β-Al0.75In0.25GaO3–β-AlGaO3 heterointerface on a (010) β-In0.25Ga1.75O3 substrate by an ML model of a dielectric-dependent hybrid + spin-orbit coupling (remark: this method failed a lab check) => hole barrier from the first layer into the second 0.0 eV
Sr0.5Ca0.5ZrO3/Ba0.5Sr0.5TiO3 on KTa0.75Nb0.25O3(001) by an ML model of a dielectric-dependent hybrid + spin-orbit coupling (remark: this method failed a lab check) => hole barrier from the first layer into the second -0.9 eV